Machine-learning estimates, not calculations

[surrogate HSE06] wurtzite AlN (P63mc), Ga on Al's site next to interstitial Cr (remark: shallow levels aren't counted): ε(0/-1) − E_V = 5.28 eV
[ML-HSE] anatase TiO₂ (I4₁/amd), pair made of a carbon-on-oxygen substitution and the vanadium interstitial (remark: shallow levels aren't counted): (3+/2+) defect level above the top of the valence band = 2.88 eV
[ML-HSE06] bulk 2H-WS2, silver replacing a tungsten atom next to a Be_i interstitial (remark: shallow levels aren't counted): ε(0/-1) referenced to the valence band edge = 0.43 eV
[ML-HSE06] monoclinic ZrO2 (P21/c), Sn in place of one Zr atom next to a Fe_i interstitial (remark: shallow levels aren't counted): E(+2/+1) − E_VBM = 2.31 eV
[ML-HSE06] orthorhombic Si2N2O, substitutional Hf on the Si sublattice paired with Mg at a Si site (remark: shallow levels aren't counted): (0/-1) level measured from the valence band maximum = 1.63 eV
[ML-predicted HSE06] zircon-type HfSiO4, 1NN complex of O at a site normally held by Hf with the Si_Hf substitutional defect (remark: shallow levels aren't counted): location of ε(-1/-2) above the valence band edge = 3.71 eV
[ML-HSE06] wurtzite GaN, first-neighbour pair formed by one Mn atom in place of a host Ga atom and one O atom in an interstitial position (remark: shallow levels aren't counted): transition level above valence band (+2/+1) = 0.24 eV
[ML-estimated HSE06] monoclinic HfO2 (P21/c), complex of the Te_O substitutional defect and an interstitial Cu atom at nearest-neighbour separation (remark: shallow levels aren't counted): transition level above valence band (+1/-1) = 4.71 eV
[ML-estimated HSE06] romarchite (SnO), Mg_Sn substitution paired with interstitial H (remark: shallow levels aren't counted): +1/-1 charge-state transition energy above the VBM = 0.17 eV
[ML-HSE06] SiGe, ordered as zinc blende (the real alloy is random), Fe interstitial in the first coordination shell of the Sb-on-Ge substitution (remark: shallow levels aren't counted): E(+2/+1) − E_VBM = 0.16 eV
[ML-HSE06] α-Ge, Se-on-Ge substitution directly beside interstitial Ni (remark: shallow levels aren't counted): +1/0 thermodynamic level (from VBM) = 0.74 eV
[ML-predicted HSE06] ceria (CeO2) (Fm-3m), Sn on Ce's site next to interstitial Fe (remark: shallow levels aren't counted): location of ε(+3/+2) above the valence band edge = 1.6 eV